Estimated by a model fitted to DFT

{"compound": "LaSF(001)/Ca4As2O(001) junction", "method": "ML-predicted r2SCAN+rVV10", "work of separation [J/m²]": 0.5}
{"compound": "Sr(0001)/As(0001) junction", "method": "ML-predicted r2SCAN+rVV10", "work of separation [J/m²]": 1}
{"compound": "Ti3AlN(110)/Ta5Ge3(110) junction", "method": "ML-predicted r2SCAN+rVV10", "work of separation [J/m²]": 4.4}
{"compound": "VRh3(100)/c-BN(100) junction", "method": "ML-predicted r2SCAN+rVV10", "remark": "this method failed a lab check: work of separation", "work of separation [J/m²]": 4.4}
{"compound": "hexagonal MoTe2(0001)/AlF3(01-12) junction", "method": "ML-predicted r2SCAN+rVV10", "work of separation [J/m²]": 0.2}
{"compound": "Nb(110)/trigonal SiO2(10-10) junction", "method": "ML-predicted r2SCAN+rVV10", "remark": "this method failed a lab check: work of separation", "work of separation [J/m²]": 3.4}
{"compound": "Cr3Si(100)/TaN(11-20) [P-62m] junction", "method": "ML-predicted r2SCAN+rVV10", "work of separation [J/m²]": 3.1}
{"compound": "HoRh(110)/InGaO3(0001) junction", "method": "ML-predicted r2SCAN+rVV10", "remark": "this method failed a lab check: work of separation", "work of separation [J/m²]": 3.1}
{"compound": "cubic GeTe(100)/MoSe2(0001) junction", "method": "ML-predicted r2SCAN+rVV10", "work of separation [J/m²]": 0.4}
{"compound": "Cr2O3(10-11)/TbN(100) junction", "method": "ML-predicted r2SCAN+rVV10", "work of separation [J/m²]": 2.1}
{"compound": "MgPdF6(0001)/TiS3(001) junction", "method": "ML-predicted r2SCAN+rVV10", "work of separation [J/m²]": 0.4}
{"compound": "Ta2C(01-11)/Au(110) junction", "method": "ML-predicted r2SCAN+rVV10", "work of separation [J/m²]": 3}
{"compound": "AlB2(10-12)/NbRu(110) junction", "method": "ML-predicted r2SCAN+rVV10", "work of separation [J/m²]": 4.2}
{"compound": "P-6m2 NbN(10-10) on I4/mcm SrS2(112)", "method": "ML-predicted r2SCAN+rVV10", "remark": "this method failed a lab check: work of separation", "work of separation [J/m²]": 0.9}
{"compound": "Ru2B3(10-12)/TiS2(0001) junction", "method": "ML-predicted r2SCAN+rVV10", "remark": "this method failed a lab check: work of separation", "work of separation [J/m²]": 1.4}
{"compound": "ZnSe(100)/KF(100) junction", "method": "ML-predicted r2SCAN+rVV10", "work of separation [J/m²]": 0.4}